Properties predicted by machine learning for known or invented materials.

ML-r2SCAN+rVV10 run on Rh (001) on NaTaO3 (010) (remark: this method failed a lab check) finished: work of interfacial separation per unit area = 0.85 J m⁻²
ML-r2SCAN+rVV10 run on Cu3Au (111) on Sr-terminated SrMoO3 (001) (remark: this method failed a lab check) finished: work of interfacial separation per unit area = 1.30 J m⁻²